compound; space group; functional; formation energy [eV/atom]
AgCd3Sc4; No. 123; ML-r2SCAN; -0.31
Ca3Ir5Pt; No. 160; ML-r²SCAN+rVV10; -0.56
La2Co2Rh3B4; Fmmm; ML-r2SCAN; -0.61
Cd2Ni3O8; No. 12; ML-r²SCAN+U; -0.98